# Machine-learning estimates for real and hypothetical materials (not simulated directly)

Crystal & Symmetry & System & Functional & Remark & E(0/-) - E$_{VBM}$ [eV] \\
\hline
barium zinc diphosphate & P$\bar{1}$ & N incorporated on the O sublattice & ML-r2SCAN with HSE06 band edges & further charges may be stable & 2.37 \\
Sr$_2$O(CN$_2$) & Ibam & Sr vacancy & ML-DFT-HSE06 & further charges may be stable & 0.68 \\
Y$_2$GeSe$_4$ & Fd$\bar{3}$m & Ge-on-Se antisite defect & ML-r2SCAN+rVV10 with HSE06 band edges & further charges may be stable & 0.77 \\
CuAlO2 & P63/mmc & interstitial H & ML-DFT-HSE06 & further charges may be stable & 2.38 \\
InAlN$_2$ & Pmc2$_1$ & Hf incorporated on the Al sublattice & ML-DFT-HSE06 & further charges may be stable & 2.94 \\
BeSnAs$_2$ & I$\bar{4}$2d & Li incorporated on the Be sublattice & ML-DFT-HSE06 & further charges may be stable & 0.03 \\
LuAu$_2$CrS$_4$ & C2/c & S-on-Lu antisite defect & ML-r2SCAN+rVV10 with HSE06 band edges & further charges may be stable & 0.78 \\
AsBr3Na6 & Ibca & arsenic-on-bromine antisite defect & ML-r2SCAN with HSE06 band edges & further charges may be stable & 0.90 \\
Cu$_2$CdGeSe$_3$S & Cm & As incorporated on the Ge sublattice & ML-DFT-HSE06 & further charges may be stable & 1.13 \\
C$_9$H$_{10}$NO$_{12}$Pr & P$\bar{1}$ & N vacancy & ML-r2SCAN+rVV10 with HSE06 band edges & further charges may be stable; 4f levels left out & 3.04 \\
ZnGeAsP & Cc & Si incorporated on the As sublattice & ML-r2SCAN with HSE06 band edges & further charges may be stable & 0.13 \\
orthorhombic La$_2$TiO$_5$ & - & Ti-on-La antisite defect & ML-r2SCAN with HSE06 band edges & further charges may be stable & 4.87 \\
CaNi2RuO6 & R3 & Ru vacancy & ML-r2SCAN with HSE06 band edges & further charges may be stable & 0.87 \\
Ba5Pt2O9 & P321 & N on O's site & ML-DFT-HSE06 & further charges may be stable & 1.66 \\
AgZn$_2$AlS$_4$ & I$\bar{4}$2m & Fe incorporated on the Zn sublattice & ML-DD-RSH-CAM & further charges may be stable & 3.41 \\
Mg$_2$HgSe$_3$ & Cc & Li incorporated on the Hg sublattice & ML-r2SCAN+rVV10 with HSE06 band edges & further charges may be stable & 0.47 \\